Surrogate-model predictions

Task: estimate the surrogate HSE06 result for the nearest-neighbour configuration of substitutional C on the O site and substitutional Mo on the Al site in theta-Al2O3 in C2/m (remark: shallow levels aren't counted).
Answer: thermodynamic charge transition level (+2/+1) from the valence band 1.78 eV

Task: estimate the estimated HSE06 result for the O_C-Zn_C complex in 4H-SiC (remark: shallow levels aren't counted).
Answer: location of ε(+1/0) above the valence band edge 0.95 eV

Task: estimate the ML-HSE06 result for Be on Ga's site next to Ti on Ga's site in zinc-blende GaAs in F-43m (remark: shallow levels aren't counted).
Answer: ε(0/-1) − E_V 0.94 eV

Q: What does ML-HSE06 give for the P_O substitutional defect with W on the Hf sublattice as its nearest neighbour in o-HfO2 in Pca21 (remark: shallow levels aren't counted)?
A: The +7/+5 level, VBM-referenced is 1.62 eV.

Q: What does ML-predicted HSE06 give for one Sr atom in place of a host Ti atom and the Sc_Ti substitutional defect on neighbouring sites in rutile TiO2 (remark: shallow levels aren't counted)?
A: The position of the 0/-1 level above the VBM is 0.46 eV.

Q: What does estimated HSE06 give for a Te_N substitution paired with an extra, interstitial nitrogen atom in wurtzite AlN (remark: shallow levels aren't counted)?
A: The +4/+3 charge-state transition energy above the VBM is 0.23 eV.

Task: estimate the surrogate HSE06 result for the nearest-neighbour pair of an interstitial Mn atom and La substituting for Ga in wurtzite GaN (remark: shallow levels aren't counted).
Answer: thermodynamic +1/0 level above the valence band 2.39 eV

Q: What does ML-predicted HSE06 give for a complex of substitutional Re on the W site and substitutional F on the Se site at nearest-neighbour separation in bulk 2H-WSe2 (remark: shallow levels aren't counted)?
A: The transition level above valence band (+2/+1) is 0.23 eV.

Task: estimate the surrogate HSE06 result for F on O's site next to interstitial C in β-Ga2O3 in C2/m (remark: shallow levels aren't counted).
Answer: +2/+1 level, VBM-referenced 2.69 eV

Q: What does estimated HSE06 give for Cu at a site normally held by Hf directly beside Ta occupying one Hf site in HfSiO4 in I41/amd (remark: shallow levels aren't counted)?
A: The ε(+1/0) − E_V is 0.54 eV.

Task: estimate the estimated HSE06 result for the Ag_Si-Na_i complex in α-quartz SiO2 (remark: shallow levels aren't counted).
Answer: transition level above valence band (+1/0) 0.77 eV

Q: What does ML-HSE06 give for a lithium atom at an interstitial site beside carbon replacing an oxygen atom in Hf0.5Zr0.5O2 in hafnia's polar orthorhombic form, with Hf and Zr in alternate (001) planes (remark: shallow levels aren't counted)?
A: The energy of the +3/+1 transition above the valence band top is 2.81 eV.

Q: What does surrogate HSE06 give for a nearest-neighbor pair of a Ta_Zr substitution and substitutional sodium on the zirconium sublattice in m-ZrO2 (remark: shallow levels aren't counted)?
A: The 0/-2 level relative to the VBM is 1.44 eV.

Q: What does estimated HSE06 give for interstitial C in the first coordination shell of the Li_Ca substitutional defect in CaF2 in Fm-3m (remark: shallow levels aren't counted)?
A: The -1/-2 thermodynamic level (from VBM) is 6.95 eV.

Task: estimate the estimated HSE06 result for the Be_In-C_O complex in bixbyite In2O3 (remark: shallow levels aren't counted).
Answer: thermodynamic charge transition level (+5/+3) from the valence band 1.94 eV

Q: What does ML-HSE06 give for a complex of Ga on the Zn site and Ge replacing a Zn atom in wurtzite ZnO in P63mc (remark: shallow levels aren't counted)?
A: The transition level for +3/+2 relative to the VBM is 1.9 eV.